Surrogate-model predictions

Crystal; Symmetry; System; Method; Remark; Result
monoclinic HfO2; -; Mo replacing Hf paired with As replacing Hf; ML-DFT-HSE06; shallow levels aren't counted; E(2−/3−) - E_VBM 4.76 eV
4H-SiC; No. 186; Cu interstitial paired with P replacing Si; ML-predicted DFT-HSE06; shallow levels aren't counted; E(2+/+) - E_VBM 2.02 eV